Estimated by a model fitted to DFT

| compound | symmetry | case | method | remark | result |
|---|---|---|---|---|---|
| HfZrO4 | Pc | Ca on Hf's site next to a vacancy of Hf, an ordered alloy | ML-HSE06 | - | binding energy evaluated at the conduction band's bottom -0.9 eV |
| zircon, ZrSiO4 | - | Be_Si-Ta_Si pair | surrogate HSE06 | - | binding energy of the pair in charge state +1 0.51 eV |
| wurtzite ZnO | - | 1NN complex of C on the O sublattice with the Na interstitial | ML-predicted HSE06 | - | neutral-state association energy 1.27 eV |
| baddeleyite (ZrO2) | - | Ta_Zr-Te_O pair | ML-HSE06 | shallow levels aren't counted | 0/-1 thermodynamic level below the CBM 0.34 eV |